| Crystal | Symmetry | System | Functional | Result |
|---|---|---|---|---|
| H2CdSnSe4 | Pna2_1 | - | ML-r2SCAN+rVV10 | cohesive energy with spin-orbit coupling 2.80 eV/atom |
| Pt4GaSi3 | Pm | - | ML-DFT (r2SCAN) | states at Fermi level 0.200 per eV per atom |
| La2YRh4P3 | P-4m2 | - | ML-DFT (r2SCAN) | interband ε2 (0.75 eV) 26.4 |
| Mn2Au3Mo | P21/m | - | ML-DFT (r2SCAN) | size of the spin polarisation at Fermi level 0.4 % |
| Ba2Ga2Al3 | C2/m | - | ML-DFT (r2SCAN) | interband ε2 (1.5 eV) 19.4 |
| ZnFeV4O12 | C2 | - | ML-r2SCAN+U | highest phonon frequency 1005 cm-1 |
| Hf2RhAu6 | C2/m | - | ML-DFT (r2SCAN) | Young's modulus 133 GPa |
| Hf3Ni3GaGe2 | P-62m | - | ML-DFT (r2SCAN) | Young's modulus 221 GPa |
| V3S5 | P-1 | - | ML-DFT (r2SCAN) | mean sound speed 3.87 km/s |
| AgCuS(100) (Cmcm)/BaS(100) (Fm-3m) junction | - | - | ML-r2SCAN+rVV10 | interface dipole 1.68 eV |
| K2TiSiTeO8 | P21/c | - | ML-DFT (r2SCAN) | gap slope with pressure 52 meV/GPa |
| Ti6NbCrMo8 | P4/mmm | - | ML-DFT (r2SCAN) | elastic constant (C33) 284 GPa |
| C8H6FeBr2N | P-1 | - | ML-r2SCAN with spin–orbit coupling | valence spin splitting coefficient α 0.0000 eV Å |
| Hf2SnSe6 | C2/m | T = 300 K | ML-r2SCAN+rVV10 | lattice thermal conductivity 3.7 W/(m K) |
| ThCoC2 | C2 | - | ML-DFT (r2SCAN) | interband ε2 (0.75 eV) 19.8 |
| C17H18O2 | P2_1 | - | ML-r2SCAN+rVV10 shifted to the HSE06 gap | onset of direct absorption at 1 per μm 4.30 eV |
| GeTe(100) (Fm-3m)/Ru7B3(10-10) (P6_3mc) junction | - | - | ML-r2SCAN+rVV10 | shortest distance across 2.35 Å |
| La5AlGe6 | Immm | - | ML-DFT (r2SCAN) | reflectance (550 nm) 47.1 % |
| Y9Sc3Al4In12Si8 | P2_1 | - | ML-DFT (r2SCAN) | mean sound speed 3.22 km/s |
| TiNb7VCu14Ru | P4/mmm | - | ML-DFT (r2SCAN) | spin polarisation at Fermi level 3 % |
| Sr8AgAs5 | P2_1 | - | ML-r2SCAN+rVV10 shifted to the HSE06 gap | refractive index at 589 nm (along c) 3.71 |
| Cs4Rb2As3Br15 | I4mm | - | ML-r2SCAN+rVV10 | cohesive energy 2.78 eV/atom |
| HfAg5In4 | P4/nmm | - | ML-DFT (r2SCAN) | elastic constant (C44) 33.4 GPa |
| SrYPd2 | P4/mmm | - | ML-DFT (r2SCAN) | colour CIELAB (L*) 78.9 |
| Se16H24Br2N4O2S2 | P-1 | - | ML-r2SCAN with spin–orbit coupling | valence spin splitting 0.00 meV |
| ReO3F | P2/c | - | ML-r2SCAN and r2SCAN+rVV10 | ionic permittivity 3.01 |
| RbIn9As8Te2 | I-4m2 | - | ML-r2SCAN+rVV10 | electron density of states mass 0.063 m_e |
| Hf2Zr2Ta3Cr3Ge10 | R-3m | - | ML-DFT-PBEsol | volume 16.2 Å³/atom |
| Y3Al4AuSe10S | P1 | - | ML-r2SCAN+rVV10 shifted to the HSE06 gap | birefringence at long wavelengths 0.066 |
| Gd2O2(SiN2) | P-3m1 | - | ML-DFT (r2SCAN) | distance to the next conduction band of its spin 0.05 eV |
| TiPdAgIn | F-43m | - | ML-DFT (r2SCAN) | states at the Fermi level 0.507 per eV per atom |
| Ba3CaS4 | R-3c | (10-11) surface | ML-r2SCAN+U | filled surface states above valence top 0.333 eV |